Neural-network predictions for real and hypothetical materials

Crystal & Space group & Method & Result \\
\hline
RaSiS3 & P21/c & ML-HSE06 with spin-orbit coupling where it matters, over all directions & average electron effective mass 1.09 m_e \\
Ac2Mo2O7 & I41/a & ML-r2SCAN+U & rigidity modulus 76 GPa \\